Predictions of a model fitted to DFT for real and hypothetical materials (not first-principles results)

When a-Te80As11W9 is calculated with ML-r2SCAN+rVV10 (remark: a learned potential made the glass), the ρ is 5.8 g/cc.
When a-Te36Se27As24S13 is calculated with ML-r2SCAN+rVV10 (remark: a learned potential made the glass), the ρ is 4.8 g/cc.
We ran ML-r²SCAN on amorphous Fe56Zr32W12 (remark: a learned potential made the glass) and found that its ρ is 8.7 g/cc.
We ran ML-r²SCAN on Fe82Si10B8 amorphous alloy (remark: a learned potential made the glass) and found that its ρ is 7.2 g/cc.
When a-Si62B24Zr14 is calculated with ML-r²SCAN (remark: a learned potential made the glass), the ρ is 4.5 g/cc.
We ran ML-r2SCAN+rVV10 on amorphous Fe93Ta7 oxide (remark: a learned potential made the glass) and found that its ρ is 5.6 g/cc.
When a-WO3-Al2O3-SiO2 (31.7 mol% SiO2 and 22 mol% Al2O3, balance WO3) is calculated with ML-r2SCAN+rVV10 (remark: a learned potential made the glass), the ρ is 4.1 g/cc.
We ran ML-r²SCAN on Mo57B35Zr8 amorphous alloy (remark: a learned potential made the glass) and found that its ρ is 8.4 g/cc.
When amorphous In50Mg38Al12 oxide is calculated with ML-r2SCAN+rVV10 (remark: a learned potential made the glass), the ρ is 5.3 g/cc.
When a-SiO2-Ta2O5-TiO2 (23.7 mol% TiO2 and 13 mol% Ta2O5, balance SiO2) is calculated with ML-r2SCAN+rVV10 (remark: a learned potential made the glass), the ρ is 3.8 g/cc.
When a-S75As15Ta10 is calculated with ML-r2SCAN+rVV10 (remark: a learned potential made the glass), the ρ is 3.1 g/cc.
When a-SnO2-ZnO-B2O3 (26 mol% ZnO and 4.2 mol% B2O3, balance SnO2) is calculated with ML-r2SCAN+rVV10 (remark: a learned potential made the glass), the ρ is 6.2 g/cc.
We ran ML-r2SCAN+rVV10 on amorphous Y2O3-doped ZrO2 (4.2 mol% Y2O3) (remark: a learned potential made the glass) and found that its ρ is 5.5 g/cc.
When amorphous Nb92P8 is calculated with ML-r²SCAN (remark: a learned potential made the glass), the ρ is 8.1 g/cc.
When a-In0.55Zn0.29Sn0.16O1.435 is calculated with ML-r2SCAN+rVV10 (remark: a learned potential made the glass), the ρ is 6.6 g/cc.
We ran ML-r2SCAN+rVV10 on amorphous Y53Se47 oxide (remark: a learned potential made the glass) and found that its ρ is 4.8 g/cc.
We ran ML-r2SCAN+rVV10 on a-In2O3-SnO2-WO3 (32.5 mol% In2O3 and 13.2 mol% WO3, balance SnO2) (remark: a learned potential made the glass) and found that its ρ is 6.8 g/cc.
When a-HfO2-Al2O3-La2O3-SiO2 (15.3 mol% Al2O3, 7.4 mol% La2O3 and 4.9 mol% SiO2, balance HfO2) is calculated with ML-r2SCAN+rVV10 (remark: a learned potential made the glass), the ρ is 7.5 g/cc.
When a-Ge0.2Si0.1S0.7 is calculated with ML-r2SCAN+rVV10 (remark: a learned potential made the glass), the ρ is 2.3 g/cc.
We ran ML-r2SCAN+rVV10 on amorphous Si71Mg29 oxynitride with 16% N (remark: a learned potential made the glass) and found that its ρ is 2.7 g/cc.
We ran ML-r2SCAN+rVV10 on a-Ta2O5-B2O3 (37 mol% B2O3, balance Ta2O5) (remark: a learned potential made the glass) and found that its ρ is 5.9 g/cc.
When a-Ta57Zr23N20 is calculated with ML-r²SCAN (remark: a learned potential made the glass), the ρ is 12.5 g/cc.
When a-Si0.73Ba0.27O1.32N0.27 is calculated with ML-r2SCAN+rVV10 (remark: a learned potential made the glass), the ρ is 3.5 g/cc.
When a-Ga2O3-Ta2O5-Al2O3 (31 mol% Ta2O5 and 4 mol% Al2O3, balance Ga2O3) is calculated with ML-r2SCAN+rVV10 (remark: a learned potential made the glass), the ρ is 6.1 g/cc.
When amorphous Al2O3-doped HfO2 (12.4 mol% Al2O3) is calculated with ML-r2SCAN+rVV10 (remark: a learned potential made the glass), the ρ is 8.5 g/cc.
We ran ML-r2SCAN+rVV10 on amorphous Hf68Sr24Lu8 oxide (remark: a learned potential made the glass) and found that its ρ is 8.1 g/cc.
When a-Ta2O5-La2O3-GeO2 (34.9 mol% La2O3 and 11.3 mol% GeO2, balance Ta2O5) is calculated with ML-r2SCAN+rVV10 (remark: a learned potential made the glass), the ρ is 7.2 g/cc.
We ran ML-r2SCAN+rVV10 on amorphous Hf89W7In4 oxide (remark: a learned potential made the glass) and found that its ρ is 9.1 g/cc.
When a-Ta47S40Ag13 is calculated with ML-r2SCAN+rVV10 (remark: a learned potential made the glass), the ρ is 10.9 g/cc.
When amorphous GeO2/B2O3-doped SiO2 (14.4 mol% GeO2 and 10.5 mol% B2O3) is calculated with ML-r2SCAN+rVV10 (remark: a learned potential made the glass), the ρ is 2.3 g/cc.
When amorphous HfO2/Al2O3-doped GeO2 (18.3 mol% HfO2 and 1.5 mol% Al2O3) is calculated with ML-r2SCAN+rVV10 (remark: a learned potential made the glass), the ρ is 4.6 g/cc.
When a-La0.67Ba0.33O0.68N0.44 is calculated with ML-r2SCAN+rVV10 (remark: a learned potential made the glass), the ρ is 5.7 g/cc.